Estimates, from a fitted model

Au2InCd intermetallic (Fm-3m, #225) possesses an ML-estimated Debye temperature of 122 K.